Estimates from a network trained on simulations

[ML-DFT-LDA] Y3Mg6Zn3Ga2Sb4 (I4/mmm): estimated band gap = 0.0 eV
[ML-r²SCAN with HSE06 band edges] rhombohedral RbZn2(GaO3)Br2 (R32, no. 155), Li_Zn center (remark: further charges may be stable): (-/0) charge transition level above the VBM = 1.5 eV
[ML-r²SCAN+rVV10 with HSE06 band edges] PbClF(001)/GaP(110) interface: ΔE_v (PbClF relative to GaP) = -2.6 eV
[ML-DFT (r2SCAN)] Ra3Li2H8 (R-3m): effective mass of a hole (m*_h) = 0.9 mₑ
[an ML model of a dielectric-dependent hybrid + SOC] β-Al0.5Ga1.5O3/β-Al1.25In0.25Ga0.5O3 interface on a (−201) β-AlIn0.25Ga0.75O3 substrate (remark: this method failed a lab check): ΔE_v (β-Al0.5Ga1.5O3 relative to β-Al1.25In0.25Ga0.5O3) = 0.1 eV
[ML-r²SCAN+rVV10] monoclinic Ga12SbAs2P9 (Cm, no. 8), (201) surface plane, from the bulk band edges: valence band maximum below the vacuum level = 5.1 eV
[an ML model of a dielectric-dependent hybrid + SOC] KNbO3/Sr0.5Pb0.5Sn0.5Ti0.5O3 interface on a (001) SrTiO3 substrate (remark: this method failed a lab check): ΔE_v (KNbO3 relative to Sr0.5Pb0.5Sn0.5Ti0.5O3) = -0.9 eV
[ML-r²SCAN+rVV10] Zr(0001)/TaN(110) (rock salt type) interface (remark: this method failed a lab check): reversible work per unit area to separate the interface into two free surfaces = 4.4 J m⁻²
[ML-hybrid DFT (HSE06)] monoclinic ordered Cd0.5Zn0.5La2SnAs4 (C2, no. 5): estimated band gap = 0.8 eV
[an ML model of the study of a defect (r²SCAN, against HSE06's band edges)] Cu2CdSnSe3S (Cm), interstitial Mg (remark: further charges may be stable): ΔH_f of the defect at E_F = E_VBM + E_g/2 in its most favorable growth limit = 1.9 eV
[ML-DFT (PBEsol)] Ta2ReB2 (P4/mbm), (211) surface: vacuum work function = 4.5 eV
[ML-r²SCAN+rVV10 with HSE06 band edges] tetragonal ordered CdGe0.5Si0.5As2 (I-4, no. 82), In_Cd center, in the growth that favours it most (remark: further charges may be stable): defect formation enthalpy with the Fermi energy at midgap = 0.2 eV
[an ML model of a dielectric-dependent hybrid + SOC] β-Al0.5In0.25Ga1.25O3/β-Al0.5Ga1.5O3 interface on a (001) β-Al1.5In0.25Ga0.25O3 substrate (remark: this method failed a lab check): ΔE_v (β-Al0.5In0.25Ga1.25O3 relative to β-Al0.5Ga1.5O3) = 0.1 eV
[ML-r²SCAN+rVV10] orthorhombic Cd2AlAsS2 (Pmn2_1, no. 31), at 300 K: lattice thermal conductivity without isotope scattering = 6 W/m-K
[ML-DFT (r2SCAN)] tetragonal ordered Ag2Hg0.125Zn0.875SiSe4 (I-4, no. 82), (101) surface plane: E_surf = 0.3 J m⁻²
[ML-DFT-LDA] orthorhombic LaSeI (Pmmn, no. 59): incompressibility = 20 GPa
[ML-r²SCAN+rVV10] a-Zr–Lu–O–N (37 at.% Zr, 6 at.% Lu, 4.6 at.% O and 52.4 at.% N) (remark: a learned potential made the glass): per-atom formation energy = -1.9 eV atom⁻¹
[ML-hybrid DFT (HSE06)] cubic CsHgF3 (Pm-3m, no. 221): high-frequency dielectric constant = 2.7
[ML-r²SCAN+rVV10] rhombohedral HfGeCl6 (R-3, no. 148): ΔE_f = -1.7 eV atom⁻¹
[ML-r²SCAN+rVV10 with HSE06 band edges] rhombohedral MoS2(0001)/AgCu2PS4(010) interface: ΔE_v (MoS2 relative to AgCu2PS4) = 0.3 eV
[ML-r²SCAN+rVV10] trigonal TlGeBiPdCl11 (P-31c, no. 163): effective mass of a hole (m*_h) = 7 mₑ
[ML-DFT (r2SCAN)] trigonal Sr14HfNb (P-3m1, no. 164): ΔE_f = 0.1 eV atom⁻¹
[ML-DFT (r2SCAN)] Ta4MnCu3Pt8 (P4mm): estimated band gap = 0.0 eV
[ML-DFT (r2SCAN)] monoclinic YAl7N8 (Cm, no. 8), temperature: 300: isotopically pure average lattice thermal conductivity at 300 K (r2SCAN, BTE) = 42 W/m-K
[ML-r²SCAN0] monoclinic KPrP4O12 (P2_1/c, no. 14): high-frequency dielectric constant = 2.4
[ML-r²SCAN+rVV10] In(101)/andalusite-type Al2SiO5(101) interface (remark: this method failed a lab check): reversible work per unit area to separate the interface into two free surfaces = 0.4 J m⁻²
[ML-DFT (r2SCAN)] rhombohedral NiHgO2 (R-3m, no. 166): static ε_r = 10
[ML-DFT (r2SCAN)] monoclinic Rb2Ca2Si3O9 (Pc, no. 7), (100) surface plane: valence band maximum below the vacuum level = 4.9 eV
[ML-DFT (r2SCAN)] cubic CuZnCr4Se8 (F-43m, no. 216): ΔE_f = -0.8 eV atom⁻¹
[ML-DFT (r2SCAN)] AlIr (Pm-3m), (100) surface: vacuum work function = 4.2 eV
[ML-hybrid DFT (HSE06)] tetragonal Sr2CuPb2O7 (P-42_1m, no. 113), (100) surface plane, from the bulk band edges: valence band maximum below the vacuum level = 6.6 eV
[ML-r²SCAN with hybrid band edges] 4H-SiC channel with an amorphous P0.7Sn0.3O2.05 dielectric (remark: a learned potential made the glass; this method failed a lab check): ΔE_c (P0.7Sn0.3O2.05 relative to 4H-SiC) = 2.3 eV